Machine-learning estimates.

Calculations on BaUB₂O₇ (Pbcm, No. 57) with ML-r²SCAN yield a vibrational free energy at 298 K of 58 meV atom⁻¹.
With ML-r2SCAN+U, we obtain for MnPdF₆ (R3̄, No. 148) a vibrational free energy at 298 K of 17 meV atom⁻¹.
With ML-r²SCAN, we obtain for SrTaO₂(PO₄) (P2₁2₁2, No. 18) a vibrational free energy at 298 K of 53 meV atom⁻¹.
With ML-r2SCAN+U, we obtain for Cs₂KMoF₆ (Fm3̄m, No. 225) a vibrational free energy at 298 K of -26 meV atom⁻¹.
Calculations on TiInAs (F4̄3m, No. 216) with ML-r²SCAN yield a vibrational free energy at 298 K of -31 meV atom⁻¹.
With ML-r²SCAN, we obtain for NaYGeS₄ (P2₁, No. 4) a vibrational free energy at 298 K of -13 meV atom⁻¹.
With ML-r²SCAN, we obtain for Rb₂TlInO₄ (I4̄, No. 82) a vibrational free energy at 298 K of -13 meV atom⁻¹.
With ML-r²SCAN, we obtain for Tm₂CdO₄ (Fd3̄m, No. 227) a vibrational free energy at 298 K of 19 meV atom⁻¹.
Calculations on BiGaO3 (Cm) with ML-r2SCAN+rVV10 yield a vibrational free energy at 298 K of 24 meV atom⁻¹.
With ML-r²SCAN, we obtain for Sr2SnPN (P21/m) a vibrational free energy at 298 K of -18 meV atom⁻¹.
Calculations on ZrRu₇O₁₆ (Immm, No. 71) with ML-r²SCAN yield a vibrational free energy at 298 K of 51 meV atom⁻¹.
Calculations on Ti2Pb (P-3m1) with ML-r²SCAN yield a vibrational free energy at 298 K of -28 meV atom⁻¹.